These calculated values have been blurred a little, so none is exact.

We consider Mg on In's site next to Zn on In's site in bixbyite In2O3 (Ia-3), for which the approximate HSE06 binding energy (isolated defects minus complex) for neutral pair from neutral constituents is 1.46 eV.
For a vacancy of O next to a vacancy of O in cubic Sc2O3 (Ia-3), we find the approximate r2SCAN energy of the lowest-lying structure found with net charge +4 and pair distance 3.99 Å, referenced to the closest pair to be -0.47 eV.
Turning to C49 ZrSi₂(010) on cubic Cu₃VS₄(100) (remark: this method failed a lab check: a barrier's change between two metals on one substrate), the approximate r2SCAN+rVV10 with HSE06 band edges n-SBH amounts to about 0.48 eV.
Evaluating the binding energy (isolated defects minus complex) for EF at midgap for interstitial F adjacent to interstitial H in Ge (germanium) with approximate HSE06 gives about 0.97 eV.
In the case of the 2D heterostructure MoTe₂/PtSeTe (remark: this method failed a lab check: barrier for holes), the hole barrier from PtSeTe into MoTe₂ from approximate r2SCAN+rVV10 with HSE06 band edges is 0.22 eV.
At the approximate HSE06 + spin-orbit coupling level, the hole barrier from CdTe into Hg₀.₀₆₂₅Mg₀.₉₃₇₅Te for a CdTe/HgₓMg₁₋ₓTe (x = 0.0625) heterostructure (substrate: CdTe(001)) is about 0.4 eV.
The approximate HSE06 prediction for the binding energy (isolated defects minus complex) for EF at midgap of La at the Zr position adjacent to interstitial H in ZrSiO₄ (zirconium(IV) silicate) (I4₁/amd, tetragonal) is 0.06 eV.
For the upper-bound migration barrier for 3D percolation of migration of the Ru interstitial in YOF (yttrium oxide fluoride) (R-3m, rhombohedral, rhombohedral, 1+ charge state, unpaired electrons: 1) (remark: The lowest form's or the saddle's largest moves, in the smaller cell and then in HSE06, add up to over 0.8 Å, so HSE06's value is less sure), approximate r2SCAN yields 4.44 eV.
For a system consisting of migration of the Si_Ni–V_Ni pair in Ni (nickel), the approximate r2SCAN binding energy of the solute-vacancy pair (positive when bound) is 0.2 eV.
The approximate PBE0 data give the donor level (0/+) above Ev for Y at the Al position adjacent to Zn at the Al position in AlN (aluminium nitride) as about -0.2 eV.
When sulfur substituted for nitrogen at the interface of Al₀.₂₅Ga₀.₇₅N grown on GaN(0001) (2.85×10¹⁴ cm⁻²) is treated with approximate HSE06, the impurity transfer energy from bulk GaN to bulk Al₀.₂₅Ga₀.₇₅N is 0.14 eV.
The value we adopt for the approximate HSE06 transition level (4−/3−) below Ec of Ga at the Hf position adjacent to Ti at the Hf position in ordered Hf₀.₅Zr₀.₅O₂ (Pc, monoclinic, modeled as an ordered alloy) (remark: some electrons of Ga_Hf–Ti_Hf(-4) may be the host's own; the host may rearrange around Ga_Hf–Ti_Hf(-4)) is 0.05 eV.
At the approximate HSE06 level, the metastable donor level (0/+) below Ec for N at the O position adjacent to interstitial Li in monoclinic hafnium(IV) oxide is about 4.15 eV.
Result for B migration by the interstitial mechanism in MgO (Fm-3m, rock-salt, charge +3), approximate r2SCAN level, energy barrier for three-dimensional migration: 2.5 eV.
Result for migration of the Co interstitial in SrTiO₃ (strontium titanium trioxide) (I4/mcm, tetragonal, tetragonal, 3+ charge state, unpaired electrons: 2) (remark: If the spin changes on the way, to 4 unpaired electrons, the barrier in HSE06 could be as low as 1.76 eV), approximate HSE06 level, energy barrier for three-dimensional migration: about 1.89 eV.
Entry for a substitutional As impurity adjacent to a substitutional Si impurity in C (carbon) (Fd-3m, cubic): approximate HSE06 binding energy (isolated defects minus complex) for EF at the CBM = -0.6 eV.
